Surrogate-model predictions for known or invented materials.

monoclinic Au2CdTi (space group Pm, monoclinic); ML-DFT-r2SCAN; enthalpy of formation -0.35 eV/atom
monoclinic zinc acetate dihydrate (space group C2/c, monoclinic); ML-DFT-r2SCAN; compression modulus 19.8 GPa
Ni (111)/Nb-terminated 211 MAX-structured Nb2AlC (0001) interface; ML-r²SCAN+rVV10 (remark: this method failed a lab check); work of separation W_sep 5.38 J m-2
c-BN (001) contacted by RhIn; ML-r²SCAN with HSE06 band edges (remark: this method failed a lab check); ΦBn 3.52 eV
Sr6La5Sn8Pd3Pt2 (space group P-4), (120) surface; ML-BEEF-vdW, on RPBE's structures; ΔE_ads of O* (DFT, BEEF-vdW) -1.93 eV
monoclinic BeRb2Se3Si2Te2 (space group Pm, monoclinic); ML-r²SCAN+rVV10, quasi-harmonic to first order; average linear CTE at 300 K (r2SCAN) 23.5 ppm/K
Ge with an amorphous Ta0.7La0.3O2.2 overlayer; ML-r²SCAN with hybrid band edges (remark: a learned potential made the glass; this method failed a lab check); CBO (Ta0.7La0.3O2.2 relative to Ge) 2.14 eV
monoclinic C4H2N4S4 (space group C2/c, monoclinic), (100)-oriented surface, from the bulk band edges; ML-DFT-HSE06; ionization potential 6.25 eV
cubic O6PbRb2Ti (space group Fm-3m, cubic), (311)-oriented surface; ML-DFT-r2SCAN; surface energy σ 0.46 J m-2
Ba3SbLuO3 (space group P63/mmc); ML-DFT-r2SCAN; electronic part of the relative permittivity at the r²SCAN level 6.36
Y2Ni4ZnP3 (space group P-4m2); ML-DFT-r2SCAN; predicted band gap Eg 0.00 eV
amorphous Bi66Zn23Si11 oxide; ML-DFT-r2SCAN (remark: a learned potential made the glass); low-frequency dielectric constant 21.6
rhombohedral Al5Pd4Sc15 (space group R3m, rhombohedral); ML-DFT-r2SCAN; compression modulus 82 GPa
monoclinic AsIn4P3Si4Sn4 (space group Pc, monoclinic); ML-r²SCAN+rVV10; static dielectric constant κ 14.2
triclinic C14H10CuN2O8 (space group P-1, triclinic); ML-r²SCAN+rVV10; shear elastic modulus 9.7 GPa
tetragonal InMn2Ni9 (space group P4/mmm, tetragonal); ML-DFT-r2SCAN; shear elastic modulus 89 GPa